Mg$_{14}$FeTiO$_{16}$ in #15 by ML-r2SCAN+U shifted to the HSE06 gap -> refractive index at long wavelengths 1.76
CeYNiRh$_{3}$ in #166 by ML-r²SCAN -> elastic constant (C11) 235 GPa